# Machine-learning estimates for real and hypothetical materials (not first-principles results)

ML-r2SCAN gives Ti4Nb4ZnSi2C2 (I4mm) an interband part of Im ε(ω) at a photon energy of 0.75 eV of 42. ML-r2SCAN predicts that Sc5Al10Cu6Rh10W5C4 (P3m1) has an interband part of Im ε(ω) at a photon energy of 0.75 eV of 39. ML-r2SCAN gives TiCu2Sn3 (Cmmm) an interband part of Im ε(ω) at a photon energy of 0.75 eV of 43. ML-r2SCAN gives YSc2Pd4Zn (R-3m) an interband part of Im ε(ω) at a photon energy of 0.75 eV of 52. ML-r2SCAN predicts that ScCuGa (Pnma, no. 62) has an interband part of Im ε(ω) at a photon energy of 0.75 eV of 39. ML-r2SCAN gives Sr₂HfCu₃Sb₄ (P4̄m2, no. 115) an interband part of Im ε(ω) at a photon energy of 0.75 eV of 12. ML-r2SCAN+rVV10 gives Ag₅Te₂Se₂ (C2/m, no. 12) an interband part of Im ε(ω) at a photon energy of 0.75 eV of 14. ML-r2SCAN gives NiInSi (I4/mmm, no. 139) an interband part of Im ε(ω) at a photon energy of 0.75 eV of 25. ML-r2SCAN gives V5Cr4Ni (P4/mmm) an interband part of Im ε(ω) at a photon energy of 0.75 eV of 43. ML-r2SCAN predicts that YCo₂Cu₄Ge₄ (P3̄m1, no. 164) has an interband part of Im ε(ω) at a photon energy of 0.75 eV of 44. ML-r2SCAN gives Ti6Ni2Ag (Immm) an interband part of Im ε(ω) at a photon energy of 0.75 eV of 58. ML-r2SCAN+rVV10 predicts that Li10RhIrPd8In12 (F-43m) has an interband part of Im ε(ω) at a photon energy of 0.75 eV of 54. ML-r2SCAN gives La₄Au₁₂As (Im3̄m, no. 229) an interband part of Im ε(ω) at a photon energy of 0.75 eV of 57. ML-r2SCAN predicts that ScFe6Cu6 (P6/mmm) has an interband part of Im ε(ω) at a photon energy of 0.75 eV of 60. ML-r2SCAN predicts that ZnSmSn₂ (Cmcm, no. 63) has an interband part of Im ε(ω) at a photon energy of 0.75 eV of 44. ML-r2SCAN predicts that Hf2Zr2Pd3Rh (P21/m) has an interband part of Im ε(ω) at a photon energy of 0.75 eV of 51. ML-r2SCAN predicts that La₄PtGaAu₂ (R3̄m, no. 166) has an interband part of Im ε(ω) at a photon energy of 0.75 eV of 46. ML-r2SCAN predicts that Ca₃Mg₇Fe₂ (R3̄m, no. 166) has an interband part of Im ε(ω) at a photon energy of 0.75 eV of 57. ML-r2SCAN gives KAu₁₁Ga₂₀ (P4/mmm, no. 123) an interband part of Im ε(ω) at a photon energy of 0.75 eV of 67. ML-r2SCAN gives Y₇Cr₂Te₄Se₆ (P6₃/mmc, no. 194) an interband part of Im ε(ω) at a photon energy of 0.75 eV of 17. ML-r2SCAN predicts that Rh₃PtIn₂ (Pmc2₁, no. 26) has an interband part of Im ε(ω) at a photon energy of 0.75 eV of 69. ML-r2SCAN gives HfGaAg (R3m, no. 160) an interband part of Im ε(ω) at a photon energy of 0.75 eV of 29. ML-r2SCAN gives Pd5Au (C2/m) an interband part of Im ε(ω) at a photon energy of 0.75 eV of 52. ML-r2SCAN predicts that Cr3Ga25Sn6Ge2 (R3) has an interband part of Im ε(ω) at a photon energy of 0.75 eV of 94. ML-r2SCAN gives Dy₄MgNi₅Bi₃P₃ (Pnma, no. 62) an interband part of Im ε(ω) at a photon energy of 0.75 eV of 29. ML-r2SCAN predicts that Zr₉Nb₁₂Co₃Sn₃Bi₇ (Pnma, no. 62) has an interband part of Im ε(ω) at a photon energy of 0.75 eV of 44. ML-r2SCAN gives CeCo₄B (P6/mmm, no. 191) an interband part of Im ε(ω) at a photon energy of 0.75 eV of 56. ML-r2SCAN gives CuWPd₆ (Pmm2, no. 25) an interband part of Im ε(ω) at a photon energy of 0.75 eV of 56. ML-r2SCAN gives Y9Sc9TiZn4Sn (Cmcm) an interband part of Im ε(ω) at a photon energy of 0.75 eV of 47. ML-r2SCAN gives Nb₃P₂ (Pnma, no. 62) an interband part of Im ε(ω) at a photon energy of 0.75 eV of 55. ML-r2SCAN gives Nb10Os4W2Au (P4/mmm) an interband part of Im ε(ω) at a photon energy of 0.75 eV of 69. ML-r2SCAN predicts that BaNiAl₄ (Pmma, no. 51) has an interband part of Im ε(ω) at a photon energy of 0.75 eV of 27.